Estimates, from a fitted model

Table. ML-estimated band-gap energy [eV].
K3Sm0.95Zr0.05As2S8 (space group No. 15) = 2.18
iron gallium lead oxide (Fe11.4Ga0.6PbO19) = 2.09
Tl2Au5Br21 = 1.52
InSb2Se4Cl = 1.37
Sn0.67Ge0.33Se = 0.92
K2Ga2SnTe0.2S5.8 = 2.46
GaO0.05Se0.95 = 2.14
BaGa2SnS6 = 2.88
thulium mercury selenide (Tm2HgSe4) = 1.33
Sb0.62Bi0.38SeI = 1.45
Ca2DyPO6 = 6.13
Zn(SbTe2)2 = 0.56
cerium samarium thulium sulfide (Ce0.92Sm0.08TmS3) = 1.36
Cs2La2Sb2Se9 = 1.62
lanthanum copper selenide (La3CuSe5) = 1.56
Nd0.03Ce0.97Cd3P3 (space group P63/mmc) = 0.71
InAgHg2Se4 = 0.43
K4PbI6 (space group R-3c) = 3.22
rubidium strontium tantalum oxide (Rb2SrTa2O7) = 3.82
ordered AgAlS1.5Se0.5 (space group No. 15) = 3.04
strontium magnesium sulfide (Sr0.8Mg0.2S) = 3.99
InZnTeAs = 1.07
lanthanum yttrium hydride (La0.9Y0.1H3) = 2.02
K3Gd3Mo6H4O20 = 1.92